- CaGe7N10 (No. 7): ML-DFT-r2SCAN conduction-band effective mass 0.30 m₀